Estimated by a model fitted to DFT

hexagonal Ni₃N (10-11)/orthorhombic Nb₅B₆ (010) stack
functional: ML-predicted r2SCAN+rVV10
separation work: 5.08 J m⁻²

cubic Li (110)/tetragonal Y₂BiO₂ (103) stack
functional: ML-predicted r2SCAN+rVV10
separation work: 1.23 J m⁻²

cubic CdSe (100)/tetragonal PbF₄ (001) stack
functional: ML-predicted r2SCAN+rVV10
separation work: 0.79 J m⁻²

cubic Ir (100)/cubic TiNiSn (110) stack
functional: ML-predicted r2SCAN+rVV10
remark: this method failed a lab check: work of separation
separation work: 5.05 J m⁻²

cubic BaMoO₃ (110)/orthorhombic Sr₂Ta₂O₇ (010) stack
functional: ML-predicted r2SCAN+rVV10
remark: this method failed a lab check: work of separation
separation work: 1.1 J m⁻²

cubic PaN (100)/trigonal SrSb₂O₆ (10-11) stack
functional: ML-predicted r2SCAN+rVV10
remark: this method failed a lab check: work of separation
separation work: 3.17 J m⁻²

tetragonal In (110)/rhombohedral Ga₃PO₇ (11-20) stack
functional: ML-predicted r2SCAN+rVV10
remark: this method failed a lab check: work of separation
separation work: 1.56 J m⁻²

cubic Nb (100)/orthorhombic ZrGeTe₄ (010) stack
functional: ML-predicted r2SCAN+rVV10
remark: this method failed a lab check: work of separation
separation work: 2.62 J m⁻²

I4/mmm Ba4Sb2O(101) on P21/m HfSe3(001)
functional: ML-predicted r2SCAN+rVV10
separation work: 0.61 J m⁻²

cubic RuAl (110)/cubic SrF₂ (110) stack
functional: ML-predicted r2SCAN+rVV10
remark: this method failed a lab check: work of separation
separation work: 0.61 J m⁻²

P63mc AlN(0001)B on P-3m1 La2O2S(0001)
functional: ML-predicted r2SCAN+rVV10
separation work: 1.61 J m⁻²

Nb (110)/B-ended aluminium diboride-structured ZrB₂ (0001) interface
functional: ML-predicted r2SCAN+rVV10
remark: this method has passed no lab check, and failed one on pairs that react
ideal work of separation (W_sep): 6.99 J m⁻²

hexagonal Pd₂Ge (11-21)/cubic Cu (100) stack
functional: ML-predicted r2SCAN+rVV10
separation work: 3 J m⁻²

cubic TaN (100)/orthorhombic AuSn₄ (110) stack
functional: ML-predicted r2SCAN+rVV10
separation work: 1.15 J m⁻²

hexagonal RhTe (10-10)/tetragonal Sr₂TiO₄ (110) stack
functional: ML-predicted r2SCAN+rVV10
remark: this method failed a lab check: work of separation
separation work: 0.41 J m⁻²

P42/mnm MoO2(100) on Fd-3m Bi2Ru2O7(111)
functional: ML-predicted r2SCAN+rVV10
separation work: 1.06 J m⁻²

cubic TiRe (110)/hexagonal Re (0001) stack
functional: ML-predicted r2SCAN+rVV10
separation work: 5.89 J m⁻²

I-42d MgGeP2(110) on P-6m2 GaSe(0001)
functional: ML-predicted r2SCAN+rVV10
separation work: 0.21 J m⁻²

tetragonal ZrAl₃ (001)/orthorhombic PtGe (001) stack
functional: ML-predicted r2SCAN+rVV10
separation work: 2.54 J m⁻²

cubic Mo₃Ge (100)/cubic ZnS (100) stack
functional: ML-predicted r2SCAN+rVV10
remark: this method failed a lab check: work of separation
separation work: 2.04 J m⁻²

hexagonal Ba₄Ta₂O₉ (0001)/cubic ZrO₂ (111) stack
functional: ML-predicted r2SCAN+rVV10
separation work: 0.4 J m⁻²

Fm-3m Ac(110) on P63/mmc Ta3AlC2(0001)
functional: ML-predicted r2SCAN+rVV10
separation work: 2.54 J m⁻²

Zr(0001) on CaTiO3(001) (orthorhombic perovskite structure)
functional: ML-predicted r2SCAN+rVV10
remark: this method failed a lab check: a work of adhesion's change between two substrates
ideal work of separation (W_sep): 2.39 J m⁻²

cubic TiRe (110)/hexagonal NiSb (10-11) stack
functional: ML-predicted r2SCAN+rVV10
separation work: 3.61 J m⁻²

R-3m Ti5Al2C3(0001) on P21/c La2Si2O7(001)
functional: ML-predicted r2SCAN+rVV10
remark: this method failed a lab check: work of separation
separation work: 1.92 J m⁻²

monoclinic TiS₃ (001)/rhombohedral RbLuO₂ (10-14) stack
functional: ML-predicted r2SCAN+rVV10
separation work: 0.5 J m⁻²

P-31m Ta2N(10-10) on P2/c InNbO4(010)
functional: ML-predicted r2SCAN+rVV10
remark: this method failed a lab check: work of separation
separation work: 3.18 J m⁻²

tetragonal TiAl₃ (112)/tetragonal Cu₂ZnGeS₄ (001) stack
functional: ML-predicted r2SCAN+rVV10
remark: this method failed a lab check: work of separation
separation work: 1.48 J m⁻²

trigonal CaCd₂Sb₂ (10-11)/TiO₂ (100) [P4₂/mnm] stack
functional: ML-predicted r2SCAN+rVV10
separation work: 0.61 J m⁻²

I4/mcm CoSn2(110) on R-3m BaGeF6(11-20)
functional: ML-predicted r2SCAN+rVV10
remark: this method failed a lab check: work of separation
separation work: 0.32 J m⁻²

orthorhombic ZrTe₅ (010)/trigonal CaI₂ (0001) stack
functional: ML-predicted r2SCAN+rVV10
remark: this method failed a lab check: work of separation
separation work: 0.17 J m⁻²

cubic ScS (100)/hexagonal TaGe₂ (0001) stack
functional: ML-predicted r2SCAN+rVV10
separation work: 1.74 J m⁻²